To the reader: each result here is what a machine-learned model estimates the named functional would give, not a calculation or measurement. Some random noise has been added.

Estimated bulk-to-interface transfer energy (dopant energy at the best interface site minus that in the semiconductor) for TaYO$_{4}$ on Si(100) with the Zn_Si substitutional defect at the interface (remark: an idealized interface; a learned potential made the glass) (ML-predicted DFT-r2SCAN): -0.5 eV.
This section concerns diamond cubic silicon (Fd$\bar{3}$m) containing an extra N atom between lattice sites attached to a complex of one vacancy and one C on adjoining lattice sites, whose neutral-interstitial binding energy in ML-predicted DFT-HSE06 is 4.5 eV.
Checked the ML-predicted r2SCAN+rVV10 separation energy per unit area (after relaxation, impurity kept on the side that minimizes the energy) for the Ru(0001)/TaN(10$\bar{1}$0) (tungsten carbide structure) boundary decorated with 1/4 ML of Ti (remark: this method has passed no lab check, and failed one on pairs that react) and got 3.6 J m⁻².
Entry for interstitial Fe in the interfacial region of Y$_{0.6}$B$_{0.4}$O$_{1.5}$/Si(100) (remark: an idealized interface; a learned potential made the glass): ML-predicted DFT-r2SCAN best-site segregation energy (interface minus semiconductor interior) = about -0.3 eV.
The dopant segregation energy obtained with ML-predicted DFT-r2SCAN for the Al/SiGe(100) heterointerface hosting substitutional As (remark: an idealized interface) is about -1.1 eV.
The short answer is that the ML-predicted DFT-r2SCAN dopant segregation energy for one Ta atom in an interstitial position in the interfacial region of Au (fcc)/Si(110) (remark: an idealized interface) is -2.49 eV.
This section concerns the (Al<sub>i</sub> + C<sub>S</sub>) complex in zinc-blende ZnS, whose binding energy (positive if they attract) (between neutral defects) in ML-predicted DFT-HSE06 is 6.1 eV.
According to ML-predicted DFT-r2SCAN, the segregation energy (final minus initial energy as the dopant leaves the semiconductor interior for the best interface site) for an interstitial Li atom at the buried interface of Ni$_{2}$Ga$_{3}$-covered Si(110) (remark: an idealized interface) equals -0.8 eV.
In this work, the binding energy (> 0 is attractive) for neutral defects for a defect pair of a tellurium atom occupying a fluorine lattice site and an oxygen atom occupying a fluorine lattice site (Te_F–O_F) in cubic CaF2 (Fm-3m, cubic) at the ML-predicted DFT-HSE06 level is 2.1 eV.
Turning to an interface holding C at 9.9 atoms per nm² between Cu(111) and Nb$_{2}$C(01$\bar{1}$1) (anti-CdI2 type) (remark: not checked against measurements), the ML-predicted DFT-r2SCAN interfacial work of separation amounts to 2.7 J m⁻².
The binding energy of the complex (positive means attraction) for neutral pair from neutral constituents obtained with ML-predicted DFT-HSE06 for the Co–Mn complex (Coᵢ–Mnᵢ) in tetragonal SrTiO₃ (I4/mcm) is about 1.0 eV.
Within ML-predicted DFT-HSE06, the binding energy of the complex (neutral pair from neutral constituents, positive means attraction) for Cu$_{i}$–Re$_{C}$ in cubic diamond (C) comes to 4.2 eV.
ML-predicted r2SCAN+rVV10 relaxed work of separation (impurity left on the energetically preferred surface) for Pt(111)/MgO(110) (rock salt type) with a sheet density of 1.3e15 F atoms per cm² between film and substrate (remark: this method failed a lab check: a work of adhesion's change between two substrates): 1.9 J m⁻².
With the ML-predicted DFT-HSE06 functional, the association energy for neutral defects (isolated defects minus complex) for substitutional Ru neighboring substitutional Zn in Si works out to 0.98 eV.
System: the HfO$_{2}$/Ge(100) heterointerface hosting the F_i defect (remark: an idealized interface; a learned potential made the glass); functional: ML-predicted DFT-r2SCAN; interface segregation energy (lowest-energy interface site minus semiconductor bulk site): -1.8 eV.
